Properties predicted by machine learning for possibly hypothetical materials (not simulated directly).

Calculations on V5Fe3IrRh6 (I-4m2) with ML-r2SCAN yield a formation energy per atom of -0.34 eV/atom.

With ML-optB86b-vdW, we obtain for lithium metaphosphate (Aem2) a formation energy per atom of -2.40 eV/atom.

Calculations on Sr2MgPd3Sb4 (P-4m2) with ML-r2SCAN yield a formation energy per atom of -0.81 eV/atom.

Calculations on CaScSi2Ni2Ge4 (P-6m2) with ML-r2SCAN yield a formation energy per atom of -0.47 eV/atom.

Calculations on NaZn7Pd7NbF48 (P1) with ML-r2SCAN0 yield a formation energy per atom of -2.10 eV/atom.

Calculations on Sr3TiO5 (P4/mmm) with ML-r2SCAN yield a formation energy per atom of -3.23 eV/atom.

With ML-r2SCAN+rVV10, we obtain for SnP4 (C2/m) a formation energy per atom of 0.04 eV/atom.

Calculations on CuZn(SeO4)2 (C2/m) with ML-r2SCAN yield a formation energy per atom of -0.86 eV/atom.